Machine-learning estimates, not calculations

{"compound": "Pmmn RuB2(001) on Fm-3m Al(111)", "method": "surrogate r²SCAN+rVV10", "W_sep [J/m^2]": 4.11}
{"compound": "hexagonal Ta3AlC2(0001) on tetragonal copper indium sulfide (101)", "method": "surrogate r²SCAN+rVV10", "remark": "this method failed a lab check: work of separation", "W_sep [J/m^2]": 2.72}
{"compound": "CsCl-type TmTl(100) on L12 ThRh3(110)", "method": "surrogate r²SCAN+rVV10", "W_sep [J/m^2]": 4.2}
{"compound": "orthorhombic Nb3B4(001) on orthorhombic palladium monogermanide (101)", "method": "surrogate r²SCAN+rVV10", "W_sep [J/m^2]": 3.62}
{"compound": "C2/m NbAs2(20-1) on I4/mcm Fe2B(211)", "method": "surrogate r²SCAN+rVV10", "W_sep [J/m^2]": 2.83}
{"compound": "tetragonal NbPd3(101) on rhombohedral Ba2PCl(0001)", "method": "surrogate r²SCAN+rVV10", "remark": "this method failed a lab check: work of separation", "W_sep [J/m^2]": 0.98}
{"compound": "cubic calcium telluride (100) on β-SiB3(100)", "method": "surrogate r²SCAN+rVV10", "W_sep [J/m^2]": 1.27}
{"compound": "antimony(0001) on tungsten disilicide (101) (molybdenum disilicide type)", "method": "surrogate r²SCAN+rVV10", "remark": "this method has passed no lab check, and failed one on pairs that react", "W_sep [J/m^2]": 1.19}
{"compound": "cubic nickel monoaluminide (110) on cubic silicon(110)", "method": "surrogate r²SCAN+rVV10", "remark": "this method failed a lab check: work of separation", "W_sep [J/m^2]": 2.67}
{"compound": "rutile iridium oxide (101) on orthorhombic AlInN2(110) [wurtzite (10-10)]", "method": "surrogate r²SCAN+rVV10", "remark": "this method failed a lab check: work of separation", "W_sep [J/m^2]": 1.7}
{"compound": "hexagonal niobium nitride (10-10) on tetragonal tungsten monoboride (112)", "method": "surrogate r²SCAN+rVV10", "W_sep [J/m^2]": 2.57}
{"compound": "cubic calcium oxide (100) on trigonal AgScSe2(10-14)", "method": "surrogate r²SCAN+rVV10", "W_sep [J/m^2]": 0.67}
{"compound": "AgMg(110) on TaN-terminated ditantalum nitride (11−21) (ε-Fe2N type)", "method": "surrogate r²SCAN+rVV10", "remark": "this method has passed no lab check, and failed one on pairs that react", "W_sep [J/m^2]": 2.31}
{"compound": "tetragonal Ti5Si4(001) on cubic silver oxide (100)", "method": "surrogate r²SCAN+rVV10", "remark": "this method failed a lab check: work of separation", "W_sep [J/m^2]": 4.94}
{"compound": "I41md TaAs(001) on Cmcm Zr3AlN(021)", "method": "surrogate r²SCAN+rVV10", "W_sep [J/m^2]": 4.25}
{"compound": "P63/mmc C(0001) on R-3m NaInSe2(11-20)", "method": "surrogate r²SCAN+rVV10", "remark": "this method failed a lab check: work of separation", "W_sep [J/m^2]": 0.23}
{"compound": "fcc palladium(110) on orthorhombic barium magnesium fluoride (010)", "method": "surrogate r²SCAN+rVV10", "remark": "this method failed a lab check: work of separation", "W_sep [J/m^2]": 0.54}
{"compound": "P63/mmc CuS(0001) on P3121 Se(10-10)", "method": "surrogate r²SCAN+rVV10", "remark": "this method failed a lab check: work of separation", "W_sep [J/m^2]": 0.67}
{"compound": "P4/mmm PdHg(101) on P63/mmc TaS2(0001)", "method": "surrogate r²SCAN+rVV10", "W_sep [J/m^2]": 0.92}
{"compound": "orthorhombic chromium monoboride (010) on pyrite-type palladium diantimonide (100)", "method": "surrogate r²SCAN+rVV10", "W_sep [J/m^2]": 2.6}
{"compound": "magnesium(0001) on indium tantalate (−111) (wolframite type)", "method": "surrogate r²SCAN+rVV10", "remark": "this method failed a lab check: a work of adhesion's change between two substrates", "W_sep [J/m^2]": 1.73}
{"compound": "cubic HoTl(110) on fcc nickel(110)", "method": "surrogate r²SCAN+rVV10", "W_sep [J/m^2]": 3.46}
{"compound": "C2/c BiVO4(010) on Pm-3m Ca3BiN(100)", "method": "surrogate r²SCAN+rVV10", "W_sep [J/m^2]": 1.76}
{"compound": "hexagonal Ti3Se4(10-10) on trigonal lanthanum oxide (0001)", "method": "surrogate r²SCAN+rVV10", "remark": "this method failed a lab check: work of separation", "W_sep [J/m^2]": 1.33}